Output of a DFT surrogate for known or invented materials (not simulated directly):

ML-r2SCAN+rVV10 gives Tl4HgBr6 (space group P4/mnc) a predicted dE_g^dir/d ln V of 2.9 eV.